{"formula": "MnS", "sg": "Pnma", "case": "(101) surface, from the bulk band edges", "xc": "ML-hybrid DFT (HSE06)", "ionization energy [eV]": 6.36}